crystal; functional; remark; work of separation [J/m2]
CdF2(111)/La(111) interface; ML-r2SCAN+rVV10; this method failed a lab check; 2.18
Al-terminated AlB2(10−14)/Cu(001) interface; ML-r2SCAN+rVV10; this method failed a lab check; 2.85
MoO2(010)/Ir(001) interface; ML-r2SCAN+rVV10; this method failed a lab check; 2.32
Mo2N(101)/Cu3Au(111) interface; ML-r2SCAN+rVV10; this method failed a lab check; 2.76
SrO-terminated SrTiO3(001)/Ir(111) interface; ML-r2SCAN+rVV10; this method failed a lab check; 0.90
BeO(10−10)/Ag(001) interface; ML-r2SCAN+rVV10; this method failed a lab check; 0.56
YAlO3(010)/NiAl(110) interface; ML-r2SCAN+rVV10; this method failed a lab check; 2.07
Nb2C(0001)/V(110) interface; ML-r2SCAN+rVV10; this method failed a lab check; 5.25